Machine-learning estimates, not calculations

At the estimated HSE06 level, K replacing a Hf atom paired with a missing Hf atom in monoclinic HfO2 shows an energy lowering upon pairing, K_Hf(-3) + v_Hf(-4) → K_Hf–v_Hf(-7) of -1.08 eV. According to ML-predicted HSE06, the Ge_C-Mg_Si pair in 4H-SiC [P63mc] has a binding energy, neutral complex from neutral partners of 1.12 eV.